LaYIr2P2O2 (P4mm) / ML-DFT (r2SCAN) / elastic stiffness C12 116 GPa
ScNb3O9 (P6_3), evaluated at temperature T = 300 K / ML-DFT (r2SCAN) / median heat-carrier lifetime 4.5 ps
La (111)/ZrO2 (110) (polar orthorhombic hafnia type) interface / ML-r²SCAN+rVV10 (remark: this method failed a lab check) / Wad (capped at 2γ_metal) 1.78 J/m²
SnMgNiO4 (Imma) / ML-r²SCAN+U / energy separation to the next conduction band of the same spin 1.59 eV
Mg15ZnBi4 (P4/mmm) / ML-DFT (r2SCAN) / minimum plasma energy ħω_p 4.86 eV
CaVO2(PO4) (P2_1/c) / ML-DFT (r2SCAN) / refraction index 1.89
Cd2NiTe4O10Cl2 (P-1), evaluated at temperature T = 300 K / ML-r²SCAN+U / lattice thermal conductivity 1.50 W m⁻¹ K⁻¹
CsCdPdF5 (Imma) / ML-hybrid DFT (HSE06) / estimated direct band gap 3.03 eV
SeZn3 (Pm-3n) / ML-DFT (r2SCAN) / elastic stiffness C11 104 GPa
amorphous Si74Al14Zr12 oxide / ML-r²SCAN with HSE06's shift (remark: a learned potential made the glass; this method failed a lab check) / optical constant n at 633 nm 1.550
C7H3I2N (C2/m) / ML-r²SCAN+rVV10 / density ρ 2.88 g cm⁻³
Ba2MgH2Te2 (I4/mmm) / ML-hybrid DFT (HSE06) / estimated electronic band gap Eg with SOC included 2.30 eV
La10Si3Sb3 (P-62m) / ML-DFT (r2SCAN) / DOS at EF 0.74 per eV per atom
Na2ThTl2Ag2TeO4 (C2) / ML-r²SCAN+rVV10 / hole DOS effective mass 2.18 m_e
Zr2Ni3PtSi4 (P-4m2) / ML-DFT (r2SCAN) / reflectance at 450 nm 49.5 %
Na8Zn4Si3SnTe8Se8 (P212121), at 300 K / ML-DFT (r2SCAN) / wave-like tunneling share of κL in percent 37.9